Machine-learning estimates, not calculations

CuZn(110) on top of N-terminated ε-TaN-type TaN(11−21) by surrogate r2SCAN+rVV10 (remark: this method has passed no lab check, and failed one on pairs that react) -> separation work 2.12 J m-2
Ag(110)/CuInS2(101) interface by surrogate r2SCAN+rVV10 (remark: this method failed a lab check: work of separation) -> ideal work of separation (W_sep) 1.26 J m-2